Machine-learning estimates, not calculations

compound & symmetry & system & method & result \\
\hline
zinc-blende GaAs & - & complex of Sn in place of one Ga atom and Ta substituting for Ga & ML-estimated HSE06 & binding energy with the Fermi level at the conduction band's bottom 0.09 eV \\
4H-SiC & P63mc & Pd_Si-V_Si complex & surrogate HSE06 & binding energy (attraction positive) for Pd_Si(0) + v_Si(0) → Pd_Si–v_Si(0) 0.82 eV \\